Surrogate-model predictions

Within surrogate r²SCAN+rVV10, orthorhombic Zn2SnO4(101) [spinel (111)] on a cubic HfO2(111) substrate is found to have an ideal work of separation of 0.89 J/m2.

Within surrogate r²SCAN+rVV10, orthorhombic Y3Ge5(011) on a cubic HoTl(100) substrate is found to have an ideal work of separation of 2.42 J/m2.